Surrogate-model predictions

[surrogate r2SCAN+rVV10] tetragonal Cu₂S(101) grown on rhombohedral LaCuO₂(011̄2): work of interfacial separation = 0.69 J m-2
[surrogate r2SCAN+rVV10] cubic ScSe(100) grown on rhombohedral As(0001): work of interfacial separation = 0.59 J m-2
[surrogate r2SCAN+rVV10] pyrite-type PdSb₂(110) grown on tetragonal AgAlSe₂(101) (remark: this method failed a lab check: work of separation): work of interfacial separation = 0.96 J m-2
[surrogate r2SCAN+rVV10] Pm-3m NbIr3(110) on Pm-3m HfRu(100): work of interfacial separation = 5.72 J m-2
[surrogate r2SCAN+rVV10] Pnnm NiSb2(010) on Cmcm ZrSi(010): work of interfacial separation = 1.25 J m-2
[surrogate r2SCAN+rVV10] tetragonal ZnGeAs₂(110) grown on orthorhombic Sr₂Ta₂O₇(010): work of interfacial separation = 0.66 J m-2
[surrogate r2SCAN+rVV10] TiN(001) on Ca-ended CaSnO3(010) (orthorhombic perovskite structure) (remark: this method failed a lab check: a work of adhesion's change between two substrates): work of separation (WoS) = 1.39 J m-2
[surrogate r2SCAN+rVV10] Fm-3m Pt(110) on Fm-3m Co2MnGe(110): work of interfacial separation = 4.62 J m-2
[surrogate r2SCAN+rVV10] Pmmn CuTe(001) on Im-3m Nb(100): work of interfacial separation = 2.41 J m-2
[surrogate r2SCAN+rVV10] rhombohedral KHoS₂(0001) grown on trigonal CaMg₂Sb₂(0001): work of interfacial separation = 0.57 J m-2
[surrogate r2SCAN+rVV10] rhombohedral Ti₅Al₂C₃(0001) grown on hexagonal Zr₅Si₃(0001): work of interfacial separation = 4.01 J m-2
[surrogate r2SCAN+rVV10] cubic RuAl(110) grown on tetragonal CdSnP₂(110) (remark: this method failed a lab check: work of separation): work of interfacial separation = 2.51 J m-2
[surrogate r2SCAN+rVV10] orthorhombic PtGe₂(110) grown on bcc Nb(100): work of interfacial separation = 3.79 J m-2
[surrogate r2SCAN+rVV10] trigonal TiTe₂(0001) grown on monoclinic HfO₂(101̄) (remark: this method failed a lab check: work of separation): work of interfacial separation = 0.38 J m-2
[surrogate r2SCAN+rVV10] hexagonal Hf(0001) grown on cubic Rb₃AuO(110) (remark: this method failed a lab check: work of separation): work of interfacial separation = 1.31 J m-2
[surrogate r2SCAN+rVV10] β′-TaRu(110) grown on tetragonal WSi₂(101): work of interfacial separation = 4.26 J m-2
[surrogate r2SCAN+rVV10] antifluorite K₂S(110) grown on spinel ZnAl₂S₄(110): work of interfacial separation = 0.65 J m-2
[surrogate r2SCAN+rVV10] I4/mmm MoSi2(110) on I4/mmm La2BiO2(103): work of interfacial separation = 1.55 J m-2
[surrogate r2SCAN+rVV10] zinc blende-type BN(110)–Cd(0001) interface (remark: this method failed its lab check): work of separation (WoS) = 0.64 J m-2
[surrogate r2SCAN+rVV10] Zr-terminated SrZrO₃(101)–RuAl(110) interface (remark: this method failed a lab check: a work of adhesion's change between two substrates): work of separation (WoS) = 1.53 J m-2
[surrogate r2SCAN+rVV10] rhombohedral LaCuO₃(011̄2) grown on A15 Nb₃Te(111): work of interfacial separation = 6.59 J m-2
[surrogate r2SCAN+rVV10] α-Ti₃AlC₂(0001) grown on hexagonal AlN(0001)B (remark: this method failed a lab check: work of separation): work of interfacial separation = 4.7 J m-2
[surrogate r2SCAN+rVV10] cubic CoSi(111) grown on cubic HfO₂(111) (remark: this method failed a lab check: work of separation): work of interfacial separation = 1.87 J m-2
[surrogate r2SCAN+rVV10] fcc Ni(111) grown on cubic AlP(111)A (remark: this method failed a lab check: work of separation): work of interfacial separation = 2.93 J m-2
[surrogate r2SCAN+rVV10] ZrSiO₄(100)–Hf(0001) interface (remark: this method failed a lab check: a work of adhesion's change between two substrates): work of separation (WoS) = 1.83 J m-2
[surrogate r2SCAN+rVV10] hexagonal Hf₅Si₃(101̄0) grown on rhombohedral B₆As(101̄1) (remark: this method failed a lab check: work of separation): work of interfacial separation = 4.39 J m-2
[surrogate r2SCAN+rVV10] P-62m TaN(10-11) on I4/mmm Ba4Sb2O(001) (remark: this method failed a lab check: work of separation): work of interfacial separation = 1.41 J m-2
[surrogate r2SCAN+rVV10] cubic TiIr₃(111) grown on α-Ti₃AlC₂(0001): work of interfacial separation = 5.71 J m-2
[surrogate r2SCAN+rVV10] Ru(0001) on Mo2N(001) (anti-anatase structure) (remark: this method has passed no lab check, and failed one on pairs that react): work of separation (WoS) = 4.15 J m-2
[surrogate r2SCAN+rVV10] trigonal MgI₂(0001) grown on trigonal Mg₃Nb₆O₁₁(101̄0): work of interfacial separation = 0.38 J m-2
[surrogate r2SCAN+rVV10] I4/m Zr5Te4(110) on Cmce KO(110) (remark: this method failed a lab check: work of separation): work of interfacial separation = 0.75 J m-2
[surrogate r2SCAN+rVV10] I4/mcm Ta5Ge3(110) on Pnma NiSi(111): work of interfacial separation = 4.02 J m-2